Estimates for ideal, clean interfaces

## P6/mmm VB2(10-12) on Fm-3m PbTe(111)
estimated r2SCAN+rVV10 results
remark: this method failed a lab check: work of separation
work of separation: 1.68 J/m²

## Ta$_{2}$C (0001) on top of ZnSe (111)A
estimated r2SCAN+rVV10 results
remark: this method failed a lab check: work of separation
work of separation: 2.18 J/m²

## PdSb$_{2}$ (111) on top of PdCu$_{3}$ (111)
estimated r2SCAN+rVV10 results
work of separation: 2.4 J/m²

## I4/mcm Mo5Si3(100) on I4/mmm Ba2ZrS4(001)
estimated r2SCAN+rVV10 results
remark: this method failed a lab check: work of separation
work of separation: 1.77 J/m²

## CsBr (110) on top of KLaS$_{2}$ (10-14)
estimated r2SCAN+rVV10 results
work of separation: 0.38 J/m²

## Ta$_{2}$Si (101) on top of PtSn$_{2}$ (111)
estimated r2SCAN+rVV10 results
work of separation: 2.43 J/m²

## tetragonal GeO$_{2}$ (100) on top of CaTe (100)
estimated r2SCAN+rVV10 results
work of separation: 0.79 J/m²

## Sm (0001) on top of ZnSiAs$_{2}$ (101)
estimated r2SCAN+rVV10 results
remark: this method failed a lab check: work of separation
work of separation: 1.87 J/m²

## P63/mmc La(0001) on Ibam Ti6Ge5(010)
estimated r2SCAN+rVV10 results
work of separation: 2.66 J/m²

## P42/mnm TaO2(100) on I4/mmm NbGa3(101)
estimated r2SCAN+rVV10 results
work of separation: 2.01 J/m²

## Co (0001) on Sr-terminated SrSnO$_{3}$ (010)
estimated r2SCAN+rVV10 results
remark: this method failed a lab check: a work of adhesion's change between two substrates
work of separation: 1.1 J/m²

## Co$_{2}$FeAl (100) on top of InP (110)
estimated r2SCAN+rVV10 results
remark: this method failed a lab check: work of separation
work of separation: 2.76 J/m²

## CuAu (101) on top of Zr$_{2}$Ni (101)
estimated r2SCAN+rVV10 results
work of separation: 3.62 J/m²

## Al (100) on top of Ru$_{5}$Si$_{3}$ (100)
estimated r2SCAN+rVV10 results
work of separation: 4.11 J/m²

## Sc$_{5}$Ge$_{3}$ (10-10) on top of Ag$_{2}$SO$_{4}$ (011)
estimated r2SCAN+rVV10 results
remark: this method failed a lab check: work of separation
work of separation: 2.61 J/m²

## Ti$_{2}$GaN (0001) on top of LiPd (0001)
estimated r2SCAN+rVV10 results
work of separation: 4.45 J/m²

## Mo$_{3}$Ga (110) on top of Mo$_{3}$Al$_{2}$C (110)
estimated r2SCAN+rVV10 results
work of separation: 5.09 J/m²

## I-43d Sc4C3(100) on Fd-3m Y2Ti2O7(100)
estimated r2SCAN+rVV10 results
work of separation: 2.56 J/m²

## P63/mmc CuS(0001) on Fd-3m Bi2Ru2O7(111)
estimated r2SCAN+rVV10 results
work of separation: 1.73 J/m²

## Lu (10-10) on top of LaCd (110)
estimated r2SCAN+rVV10 results
work of separation: 2.01 J/m²

## NbPd$_{3}$ (101) on top of DyH$_{2}$ (111)
estimated r2SCAN+rVV10 results
work of separation: 2.76 J/m²

## CaAg (111) on top of Ta$_{2}$C (01-11)
estimated r2SCAN+rVV10 results
work of separation: 2.09 J/m²

## RhF$_{3}$ (0001) on top of AlF$_{3}$ (0001)
estimated r2SCAN+rVV10 results
work of separation: 0.75 J/m²

## W$_{2}$B (101) on top of TiGa$_{3}$ (112)
estimated r2SCAN+rVV10 results
work of separation: 3.88 J/m²

## P42/mnm CrO2(100) on I41/a SrMoO4(101)
estimated r2SCAN+rVV10 results
remark: this method failed a lab check: work of separation
work of separation: 0.76 J/m²

## hexagonal C (0001) on top of Pb (100)
estimated r2SCAN+rVV10 results
work of separation: 0.36 J/m²

## F-43m GaSb(110) on R-3m RbTmO2(10-14)
estimated r2SCAN+rVV10 results
work of separation: 0.45 J/m²

## C2/m NbAs2(20-1) on I41/amd MoB(001)
estimated r2SCAN+rVV10 results
work of separation: 2.41 J/m²

## R32 Ni3S2(10-11) on Fm-3m LiBr(110)
estimated r2SCAN+rVV10 results
remark: this method failed a lab check: work of separation
work of separation: 0.31 J/m²

## V$_{3}$Sn (100) on top of TaO$_{2}$ (100)
estimated r2SCAN+rVV10 results
work of separation: 2.62 J/m²

## Zr$_{3}$GeO$_{8}$ (101) on top of Ba$_{2}$ZnAs$_{2}$ (010)
estimated r2SCAN+rVV10 results
work of separation: 1.25 J/m²

## Na (110) on top of MgB$_{2}$ (0001)
estimated r2SCAN+rVV10 results
work of separation: 1.96 J/m²